Approximate values from a learned model (not first-principles results):

With ML-r2SCAN+rVV10 with HSE06 band edges, we obtain for Ag on Zn's site in Gd2Zn2O5 (space group C2221) (remark: further charges may be stable) a (-1/0) charge transition level above the VBM of 1.4 eV.
Calculations on a Zn-on-Si antisite defect (Zn$_\text{Si}$) in zinc orthosilicate (space group Imma, #74) with ML-DFT-HSE06 (remark: further charges may be stable) yield a (-1/0) charge transition level above the VBM of 0.6 eV.
Calculations on P incorporated on the Se sublattice (P$_\text{Se}$) in Th$_2$Se$_5$ (space group Pbcn, #60) with ML-r2SCAN with HSE06 band edges (remark: further charges may be stable) yield a (-1/0) charge transition level above the VBM of 0.0 eV.
Calculations on Mg on S's site in C9H12N4S2 (space group Fdd2) with ML-DFT-HSE06 (remark: further charges may be stable) yield a (-1/0) charge transition level above the VBM of 3.2 eV.